Surrogate-model predictions

{"formula": "3C-GaP", "case": "chromium–lithium complex (Cr_i–Li_Ga)", "xc": "ML-estimated hybrid DFT (HSE06)", "E_bind for (Li_Ga–Cr_i)[-] formed from Li_Ga[2-] + Cr_i[+] (energy released on pairing) [eV]": 1.38}
{"formula": "baddeleyite-type HfO2", "case": "vacancy–indium complex (Vac_Hf–In_Hf)", "xc": "surrogate hybrid DFT (HSE06)", "E_bind for n-type limit, E_F = E_c (energy released on pairing) [eV]": -0.66}
{"formula": "m-ZrO2", "case": "vacancy–nickel complex (Vac_Zr–Ni_Zr)", "xc": "ML-hybrid DFT (HSE06)", "E_bind for neutral defects (energy released on pairing) [eV]": 0.95}
{"formula": "4H-SiC", "case": "iron–boron complex (Fe_i–B_C)", "xc": "ML-estimated hybrid DFT (HSE06)", "E_bind for (B_C–Fe_i)[+] formed from B_C[0] + Fe_i[+] (energy released on pairing) [eV]": 1.71}
{"formula": "wurtzite GaN", "sg": "P63mc, #186", "case": "chlorine–boron complex (Cl_N–B_Ga)", "xc": "ML-predicted hybrid DFT (HSE06)", "E_bind for (B_Ga–Cl_N)[0] formed from B_Ga[0] + Cl_N[0] (energy released on pairing) [eV]": 1.26}
{"formula": "HfZrO4", "sg": "Pc", "case": "Li on Hf's site next to a vacancy of Zr, an ordered alloy", "xc": "ML-predicted hybrid DFT (HSE06)", "E_bind for (Li_Hf–Vac_Zr)[-] formed from Li_Hf[-] + Vac_Zr[0] (energy released on pairing) [eV]": 1.46}
{"formula": "zinc-blende GaAs", "sg": "F-43m, #216", "case": "copper–phosphorus complex (Cu_i–P_Ga)", "xc": "estimated hybrid DFT (HSE06)", "E_bind for (P_Ga–Cu_i)[-] formed from P_Ga[0] + Cu_i[-] (energy released on pairing) [eV]": 0.81}
{"formula": "theta-Al2O3", "case": "lithium–iron complex (Li_Al–Fe_Al)", "xc": "estimated hybrid DFT (HSE06)", "E_bind for neutral defects (energy released on pairing) [eV]": 0.76}
{"formula": "wurtzite ZnO", "case": "titanium–magnesium complex (Ti_Zn–Mg_Zn)", "xc": "ML-hybrid DFT (HSE06)", "E_bind for E_F = E_v + E_g/2 (energy released on pairing) [eV]": 0.03}
{"formula": "sinoite (Si2N2O)", "case": "cobalt–boron complex (Co_i–B_Si)", "xc": "ML-hybrid DFT (HSE06)", "E_bind for (B_Si–Co_i)[2-] formed from B_Si[-] + Co_i[-] (energy released on pairing) [eV]": -0.35}
{"formula": "rhombohedral perovskite LaAlO3", "case": "nitrogen–iron complex (N_i–Fe_Al)", "xc": "ML-estimated hybrid DFT (HSE06)", "E_bind for (Fe_Al–N_i)[+] formed from Fe_Al[0] + N_i[+] (energy released on pairing) [eV]": 0.44}
{"formula": "cubic CaF2", "case": "vacancy–silicon complex (Vac_Ca–Si_F)", "xc": "ML-predicted hybrid DFT (HSE06)", "E_bind for (Si_F–Vac_Ca)[0] formed from Si_F[2+] + Vac_Ca[2-] (energy released on pairing) [eV]": 3.84}
{"formula": "cubic In2O3", "case": "fluorine–iodine complex (F_i–I_O)", "xc": "surrogate hybrid DFT (HSE06)", "E_bind for (I_O–F_i)[2+] formed from I_O[2+] + F_i[0] (energy released on pairing) [eV]": 1.46}
{"formula": "HfSiO4", "sg": "I41/amd", "case": "Na on Si's site next to interstitial H", "xc": "surrogate hybrid DFT (HSE06)", "E_bind for (Na_Si–H_i)[2-] formed from Na_Si[3-] + H_i[+] (energy released on pairing) [eV]": 2.27}
{"formula": "CuAu-I ordered InGaAs2", "sg": "P-4m2", "case": "La on In's site next to Lu on Ga's site, an ordered alloy", "xc": "ML-estimated hybrid DFT (HSE06)", "E_bind for (La_In–Lu_Ga)[0] formed from La_In[0] + Lu_Ga[0] (energy released on pairing) [eV]": -0.08}
{"formula": "rutile GeO2", "sg": "P42/mnm, #136", "case": "antimony–copper complex (Sb_Ge–Cu_Ge)", "xc": "ML-hybrid DFT (HSE06)", "E_bind for neutral defects (energy released on pairing) [eV]": 3.52}
{"formula": "diamond cubic Si", "sg": "Fd-3m, #227", "case": "antimony–calcium complex (Sb_Si–Ca_Si)", "xc": "ML-estimated hybrid DFT (HSE06)", "E_bind for (Ca_Si–Sb_Si)[+] formed from Ca_Si[0] + Sb_Si[+] (energy released on pairing) [eV]": 0.54}
{"formula": "zinc-blende SiGe", "sg": "F-43m", "case": "C on Si's site next to I on Si's site, an ordered alloy", "xc": "estimated hybrid DFT (HSE06)", "E_bind for (C_Si–I_Si)[3+] formed from C_Si[0] + I_Si[3+] (energy released on pairing) [eV]": 0.1}
{"formula": "tetragonal SrTiO3", "sg": "I4/mcm, #140", "case": "phosphorus–aluminum complex (P_Sr–Al_Ti)", "xc": "surrogate hybrid DFT (HSE06)", "E_bind for Fermi level at the host's own trapped hole's level (energy released on pairing) [eV]": 0.21}
{"formula": "ceria (CeO2)", "case": "hydrogen–beryllium complex (H_i–Be_i)", "xc": "ML-predicted hybrid DFT (HSE06)", "E_bind for (Be_i–H_i)[0] formed from Be_i[0] + H_i[0] (energy released on pairing) [eV]": 0.44}
{"formula": "ZrSiO4", "sg": "I41/amd, #141", "case": "lithium–calcium complex (Li_Zr–Ca_Si)", "xc": "ML-estimated hybrid DFT (HSE06)", "E_bind for (Ca_Si–Li_Zr)[5-] formed from Ca_Si[2-] + Li_Zr[3-] (energy released on pairing) [eV]": -1.54}
{"formula": "alpha-quartz SiO2", "sg": "P3221, #154", "case": "bromine–boron complex (Br_O–B_Si)", "xc": "ML-estimated hybrid DFT (HSE06)", "E_bind for (B_Si–Br_O)[0] formed from B_Si[-] + Br_O[+] (energy released on pairing) [eV]": 2.66}
{"formula": "wurtzite AlN", "sg": "P63mc, #186", "case": "zirconium–phosphorus complex (Zr_Al–P_Al)", "xc": "ML-hybrid DFT (HSE06)", "E_bind for (P_Al–Zr_Al)[3+] formed from P_Al[2+] + Zr_Al[+] (energy released on pairing) [eV]": -0.9}
{"formula": "c-BN", "case": "vacancy–tantalum complex (Vac_N–Ta_B)", "xc": "ML-estimated hybrid DFT (HSE06)", "E_bind for (Ta_B–Vac_N)[2+] formed from Ta_B[+] + Vac_N[+] (energy released on pairing) [eV]": 2.25}